ML-r2SCAN+rVV10 predicts that amorphous Y77Ni23 oxynitride with 34% N (remark: a learned potential made the glass) has a mass density ρm of 5.19 g cm⁻³. ML-r2SCAN predicts that Au3 La1 Pt9 in C2/m has a formation energy of -0.34 eV atom⁻¹.